Machine-learning estimates, not calculations

According to ML-predicted r2SCAN+rVV10, Cu(110) [Fm$\bar{3}$m] with a PtTe(0001) [R$\bar{3}$m] overlayer has a work of separation of 1.59 J/m².